Machine-learning estimates, not calculations

Task: estimate the ML-estimated HSE06 result for a single H interstitial in the first coordination shell of P substituting for Si in α-quartz SiO2 [P3221].
Answer: energy gain upon P_Si(+1) + H_i(-1) → P_Si–H_i(0) 2.45 eV

Task: estimate the ML-HSE06 result for a nearest-neighbor pair of Sr at a Ga site and a Li atom occupying a Ga site in β-Ga2O3.
Answer: binding energy (positive if they attract) (Fermi level at mid-gap) 0.07 eV

Q: What does ML-estimated HSE06 give for the C_La-P_La pair in hexagonal La2O3 (remark: shallow levels aren't counted)?
A: The +5/+4 transition level relative to the CBM (downward) is 4.97 eV.

Task: estimate the ML-predicted HSE06 result for substitutional P on the W sublattice paired with a Te atom occupying a Se site in 2H-WSe2 [P63/mmc] (remark: shallow levels aren't counted).
Answer: 0/-1 thermodynamic level (from VBM) 0.24 eV

Task: estimate the surrogate HSE06 result for mobile interstitial N with charge -3 in Y3Al5O12 [Ia-3d] (garnet).
Answer: migration barrier 1.38 eV

Q: What does ML-predicted HSE06 give for Ca on Zn's site next to F on S's site in zinc-blende ZnS [F-43m] (remark: shallow levels aren't counted)?
A: The (+1/-1) level measured from the valence band maximum is 2.66 eV.

Q: What does surrogate r2SCAN give for Ni on interstitial sites, q = +1 in SiC (4H)?
A: The activation energy for migration is 1.38 eV.

Task: estimate the estimated HSE06 result for the Mg monovacancy with Cl occupying one O site as its nearest neighbour in MgO [Fm-3m].
Answer: binding energy (positive if they attract) (Cl_O(+1) + v_Mg(-1) → Cl_O–v_Mg(0)) 1.86 eV